Machine-learning estimates, not calculations

compound	theory	remark	work of separation [J/m²]
Pm-3n Nb3Sn(110) on R-3m B6P(10-11)	ML-predicted r2SCAN+rVV10	this method failed a lab check: work of separation	5.68
Pd4Se (110) [P-42_1c]/VRh3 (100) [Pm-3m]	ML-predicted r2SCAN+rVV10	-	4.58
Pnma Sb2S3(100) on Pnma SrTa2O6(001)	ML-predicted r2SCAN+rVV10	-	0.63
WC (11-20) [P-6m2]/NdHg (100) [Pm-3m]	ML-predicted r2SCAN+rVV10	-	3.38
V (110) [Im-3m]/Sr2In2O5 (100) [Ima2]	ML-predicted r2SCAN+rVV10	this method failed a lab check: work of separation	4.04
ScSb (100) [Fm-3m]/PtSn (10-10) [P6_3/mmc]	ML-predicted r2SCAN+rVV10	-	1.03
Fe (110) [Im-3m]/BaNiO3 (10-10) [P6_3/mmc]	ML-predicted r2SCAN+rVV10	this method failed a lab check: work of separation	0.54
GaSb (110) [F-43m]/Sn2S3 (001) [Pnma]	ML-predicted r2SCAN+rVV10	-	0.24
Pnma IrGe(011) on P-4m2 AlInP2(001) [zincblende (100)]	ML-predicted r2SCAN+rVV10	this method failed a lab check: work of separation	1.72
SiO2 (01-11) [P3_221]/Li2ZrF6 (10-10) [P-31m]	ML-predicted r2SCAN+rVV10	-	0.79
Nb3B4 (001) [Immm]/Na (100) [Im-3m]	ML-predicted r2SCAN+rVV10	-	1.23
P-6m2 MoC(10-10) on Pnma BaCu2S2(001)	ML-predicted r2SCAN+rVV10	this method failed a lab check: work of separation	2.02
La2O2S (01-11) [P-3m1]/CaZn2As2 (10-11) [P-3m1]	ML-predicted r2SCAN+rVV10	-	1.17
ScB2 (0001) [P6/mmm]/ZrMo2 (111) [Fd-3m]	ML-predicted r2SCAN+rVV10	-	7.89
NbAu2 (11-20) [P6/mmm]/YSi2 (001) [I4_1/amd]	ML-predicted r2SCAN+rVV10	-	3.54
CoGe (110) [C2/m]/CaSe (100) [Fm-3m]	ML-predicted r2SCAN+rVV10	this method failed a lab check: work of separation	0.84
K2SnCl6 (100) [Fm-3m]/NaF (100) [Fm-3m]	ML-predicted r2SCAN+rVV10	-	0.19
P21/c Pd7Se2(10-1) on Fd-3m YIr2(100)	ML-predicted r2SCAN+rVV10	-	3.5
Co2FeAl (111) [Fm-3m]/Sr2PdO3 (001) [Immm]	ML-predicted r2SCAN+rVV10	this method failed a lab check: work of separation	1.45
IrO2 (101) [P4_2/mnm]/ScPd3 (100) [Pm-3m]	ML-predicted r2SCAN+rVV10	-	3.98
Fm-3m Pd(111) on R-3 ZnPdF6(01-12)	ML-predicted r2SCAN+rVV10	this method failed a lab check: work of separation	1.2
LaRh (111) [Cmcm]/TaS2 (0001) [P6_3/mmc]	ML-predicted r2SCAN+rVV10	-	1.93
Ir3Ge7 (110) [Im-3m]/Ti2C (110) [Fd-3m]	ML-predicted r2SCAN+rVV10	-	4.61
ThNiSn (110) [F-43m]/Ca4P2O (001) [I4/mmm]	ML-predicted r2SCAN+rVV10	-	1.37
CaZnF4 (112) [I4_1/a]/CaAgAs (10-10) [P-62m]	ML-predicted r2SCAN+rVV10	-	1.06
Fm-3m Au(100) on Cmc21 K2S3(010)	ML-predicted r2SCAN+rVV10	this method failed a lab check: work of separation	0.76
PtIn2 (111) [Fm-3m]/AlInP2 (100) [P-4m2] [zincblende (110)]	ML-predicted r2SCAN+rVV10	this method failed a lab check: work of separation	1.07
Sb2Te3 (0001) [R-3m]/RuSb2 (010) [Pnnm]	ML-predicted r2SCAN+rVV10	-	0.36
RbF (100) [Fm-3m]/CdF2 (111) [Fm-3m]	ML-predicted r2SCAN+rVV10	-	0.27
Fm-3m Au(110) on P-6m2 WN(0001)	ML-predicted r2SCAN+rVV10	-	3.39
TaN (10-10) [P-6m2]/Na2Se (111) [Fm-3m]	ML-predicted r2SCAN+rVV10	this method failed a lab check: work of separation	0.44
NiSb2 (010) [Pnnm]/Ta (110) [Im-3m]	ML-predicted r2SCAN+rVV10	-	2.62